Estimates, from a fitted model

Columns: ML-estimated characteristic Debye temperature [kelvin]; ML-estimated formation enthalpy [eV/atom]
K$_{2}$SmIrO$_{5}$ 328, -2.08
LaHf$_{4}$As$_{12}$ 320, -0.81
K$_{4}$CoTeO$_{6}$ 315, -1.69
GdP$_{2}$Pt$_{2}$ 257, -1.08
Re$_{3}$Ge$_{6.85}$Cu$_{0.15}$ [#63] 412, -0.04
Sr$_{2}$CuSi$_{2}$Cl$_{2}$O$_{6}$ 376, -2.80
GdNi$_{2}$Pd$_{2}$ 278, -0.49
Ti$_{3}$As 330, -0.71
Ba0.8Sr0.2Pb3 [P63/mmc] 129, -0.46
YRe$_{2}$SiN 343, -0.76
Ta$_{3}$Sn$_{2}$S$_{6}$ 241, -1.03
Gd$_{0.94}$Tb$_{0.06}$ 176, -0.08
Ti$_{1.51}$Ni$_{2}$Sn$_{1.49}$ 355, -0.49
Nb$_{0.8}$Mo$_{0.2}$B$_{2}$ 839, -0.67
HfSbS3 221, -1.15
Hf$_{2.37}$Ni$_{2}$Sn$_{0.63}$ 291, -0.57
LaSi$_{4}$Ge$_{9}$ 345, -0.11
Sb$_{2}$TeS [#194] 181, -0.19
Au$_{0.97}$Cu$_{0.03}$ 167, 0.02
SrCu$_{2}$As$_{1.64}$Sb$_{0.36}$ 227, -0.58
ErTc2Si2 381, -0.69
Pb$_{0.7}$Sn$_{0.3}$Se$_{0.52}$Te$_{0.48}$ 179, -0.41
Ga$_{1.5}$B$_{0.5}$O$_{3}$ 567, -2.36
LaSnTi$_{0.1}$Rh$_{0.9}$ 241, -0.90
FeS0.75Se1.25 483, -0.44
Sr$_{5}$In$_{4}$Bi$_{5}$ 147, -0.67
CoGdIn5 240, -0.33
Sr2CuTe0.61W0.39O6 398, -2.30
BaSnCu$_{2}$Te$_{2}$S$_{2}$ 216, -0.78
VSb$_{2}$Ir$_{2}$Pd 226, -0.36
CaNGe 410, -0.75
Ti$_{2}$Zr$_{3}$Ge$_{2}$N$_{3}$ 502, -1.46